At the ML-r²SCAN level, WSi2 on ZnO(0001) shows an interface energy of -0.26 J/m².
At the ML-r²SCAN level, a tetragonal AuCs$_2$O$_2$(112) slab (No. 139) shows an adsorption energy of H2O by r2SCAN of -0.87 eV.
At the ML model of a dielectric-dependent hybrid with spin–orbit coupling level, the β-Al$_{1.25}$In$_{0.25}$Ga$_{0.5}$O$_3$/β-Al$_{1.5}$Ga$_{0.5}$O$_3$ interface, coherently strained to (−201)-oriented β-Ga$_2$O$_3$ (remark: this method failed a lab check) shows a hole barrier from the first layer into the second of 0.26 eV.
According to ML-r2SCAN+U+rVV10, LiCo2O3 (Immm) has an estimated band gap of 0.77 eV.